These calculated values have been blurred a little, so none is exact

approximate HSE06 run on GaN [P63mc], interstitial tin diffusion, wurtzite, charge +4 (remark: In r2SCAN a form with the displaced host atom further from the guest, or the host further rearranged, lies up to 0.5 eV below the lowest compact form) finished: migration barrier (within the (0 0 1) plane) = 2.34 eV
approximate r2SCAN run on MgO [Fm-3m], B_int in the -1 charge state, rock-salt, unpaired electrons: 2 finished: rate-limiting migration barrier (in all three dimensions) = 2.69 eV
approximate r2SCAN run on β-Ga2O3, B substituting Ga and migrating via a Ga vacancy in the -3 charge state finished: rate-limiting migration barrier (along [0 1 0]) = 1.89 eV
approximate HSE06 run on fluorite CaF2, Ni_Ca-V_Ca pair [-2], unpaired electrons: 2 finished: long-range migration barrier (in all three dimensions) = 1.12 eV
approximate HSE06 run on SiGe [F-43m], diffusing La interstitials, q = +3, ordered zinc-blende (remark: In r2SCAN, at the highest saddle, a mostly empty level lies below the host's valence edge, so the defect may not quite hold this charge there; At the highest saddle the closed shell isn't the lowest electronic state) finished: energy barrier for diffusion (excluding formation) (in all three dimensions) = 0.91 eV
approximate r2SCAN run on zinc-blende ZnSe, +3 state of Mo on interstitial sites, unpaired electrons: 3 finished: migration barrier (in all three dimensions) = 1.57 eV
approximate HSE06 run on AlN [P63mc], Zn(Al) diffusing via V(Al) in the -4 charge state, wurtzite (remark: The guest and the vacancy have formal charges of one sign, so they may repel, and be kept together only by the definition) finished: activation energy for migration (within the (0 0 1) plane) = 2.09 eV
approximate HSE06 run on zinc-blende ZnS, interstitial Pt atom, q = 0 finished: migration barrier (in all three dimensions) = 1.12 eV
approximate HSE06 run on bixbyite Sc2O3, interstitial S atoms carrying total charge -2 (remark: In r2SCAN a form with the displaced host atom further from the guest, or the host further rearranged, lies up to 1.1 eV below the lowest compact form) finished: rate-limiting migration barrier (in all three dimensions) = 1.52 eV
approximate r2SCAN run on SiO2 [P3221], interstitial S diffusion, α-quartz, charge -2 finished: activation energy for migration (along [0 0 1]) = 0.85 eV
approximate HSE06 run on rhombohedral LaAlO3, Hf interstitial in charge state +4 (remark: In r2SCAN a form with the displaced host atom further from the guest, or the host further rearranged, lies up to 0.5 eV below the lowest compact form) finished: kinetic barrier to long-range diffusion (in all three dimensions) = 3.26 eV
approximate r2SCAN run on ZrN, Al(Zr) diffusing via V(Zr), rock-salt (remark: The lowest form has the vacancy as far from the guest as the definition allows, so they may repel, and be kept together only by the definition) finished: migration barrier (in all three dimensions) = 4.64 eV
approximate HSE06 run on Ge, interstitial Mn in charge state +2, diamond-cubic, unpaired electrons: 5 finished: migration barrier (in all three dimensions) = 0.4 eV
approximate HSE06 run on SrTiO3, +2 state of the interstitial Ca atom, tetragonal finished: energy barrier for diffusion (excluding formation) (in all three dimensions) = 1.12 eV
approximate r2SCAN run on In2O3, Be on interstitial sites in charge state +2, bixbyite finished: activation energy for migration (in all three dimensions) = 1.06 eV
approximate HSE06 run on GeO2 [P42/mnm], Mn migration by the interstitial mechanism, rutile, charge +3, unpaired electrons: 4 finished: migration barrier (along [0 0 1]) = 0.64 eV
approximate HSE06 run on Si, F interstitial in charge state +1, diamond-cubic (remark: At the lowest form or the saddle a carrier is only weakly bound, and spreads over much of the supercell) finished: migration enthalpy (in all three dimensions) = 1.82 eV
approximate r2SCAN run on SiC [P63mc], interstitially diffusing B [+3], 4H finished: migration barrier (within the (0 0 1) plane) = 1.58 eV
approximate r2SCAN run on rock-salt TiN, Si substituting Ti and migrating via a Ti vacancy (remark: The lowest form has the vacancy as far from the guest as the definition allows, so they may repel, and be kept together only by the definition) finished: long-range migration barrier (in all three dimensions) = 3.94 eV
approximate r2SCAN run on GaSb [F-43m], Mn atom at an interstitial site, q = +1, zinc-blende, unpaired electrons: 4 finished: migration enthalpy (in all three dimensions) = 0.6 eV
approximate r2SCAN run on Ru [P63/mmc], vacancy-mediated Nb diffusion, hcp, on Ru's site, paired with a vacancy of Ru finished: migration energy (in all three dimensions) = 2.32 eV
approximate HSE06 run on hexagonal La2O3, Ni interstitial carrying total charge 0 finished: migration barrier (within the (0 0 1) plane) = 1.08 eV
approximate r2SCAN run on TiC [Fm-3m], Mn migration by the vacancy mechanism, rock-salt, on Ti's site, paired with a vacancy of Ti (remark: The search reached its limit of time before it had tried every likely hop, so a lower path is likelier than usual; The C atoms round a vacancy of Ti can bond to each other in many ways, of which a search meets only some) finished: migration barrier (in all three dimensions) = 6.63 eV
approximate HSE06 run on wurtzite ZnO, substitutional In on the Zn sublattice diffusing with a Zn vacancy with charge -1 finished: energy barrier for diffusion (excluding formation) (within the (0 0 1) plane) = 1.28 eV
approximate r2SCAN run on TiO2 [I41/amd], Si_Ti + V_Ti complex in charge state -4, anatase finished: activation energy for migration (along [1 0 0]) = 2.47 eV
approximate r2SCAN run on InP [F-43m], Hf_i with charge +4, zinc-blende finished: migration enthalpy (in all three dimensions) = 2.74 eV
approximate r2SCAN run on C [Fd-3m], fluorine migration by the interstitial mechanism, diamond-cubic, charge -1 (remark: r2SCAN's barrier changed by -0.70 eV from the smaller supercell to the larger, so it may not be converged in the cell's size; At the highest saddle the closed shell isn't the lowest electronic state) finished: migration enthalpy (in all three dimensions) = 0.95 eV
approximate r2SCAN run on NiSi, O_i, orthorhombic finished: kinetic barrier to long-range diffusion (along [0 1 0]) = 0.34 eV
approximate r2SCAN run on LiTaO3 [R3c], N migration by the vacancy mechanism, rhombohedral, on O's site, paired with a vacancy of O, charge +1 finished: kinetic barrier to long-range diffusion (within the (0 0 1) plane) = 1.82 eV